Properties predicted by machine learning for materials that may not exist (not simulated directly):

Formula & Space group & Functional & Estimated bandgap energy [eV] \\
\hline
TiMn$_2$Rh$_3$ & P4/mmm & ML-r2SCAN & 0.00 \\
KF & Pm-3m & ML-r²SCAN+rVV10 & 7.25 \\
Ca5Mg2Te7O12 & P3 & ML-r2SCAN & 0.13 \\
Ba6Zr10Ta3Ti3O24 & Immm & ML-r2SCAN & 0.00 \\
Li$_6$Ni$_2$O$_7$ & P$\bar{1}$ & ML-r²SCAN+U & 1.05 \\
LiRh$_2$Au$_2$In$_7$ & P$\bar{1}$ & ML-r2SCAN & 0.00 \\
MgMnZnCdTe4 & P-1 & ML-r²SCAN+rVV10 & 1.90 \\
KCd2Sb2 & I4/mmm & ML-r²SCAN+rVV10 & 0.00 \\
Zr$_4$Cr$_2$Se$_9$ & Imma & ML-r2SCAN & 0.00 \\
Mg$_2$GaF$_7$ & P2$_1$/c & ML-r²SCAN+U & 6.89 \\
Zr$_2$Ir$_3$Ga & P6$_3$/mmc & ML-r2SCAN & 0.00 \\
AgHgBr$_3$ & Pnma & ML-r²SCAN+rVV10 & 1.63 \\
Sr2Y2ZrIn4O13 & P-1 & ML-r²SCAN+rVV10 & 3.10 \\
Na2UO2I4 & C2/m & ML-r²SCAN+rVV10 & 1.18 \\
La$_2$CuInSe$_5$ & Pnma & ML-r²SCAN+rVV10 & 0.81 \\
RbGd8UO15 & P1 & ML-r2SCAN & 1.64 \\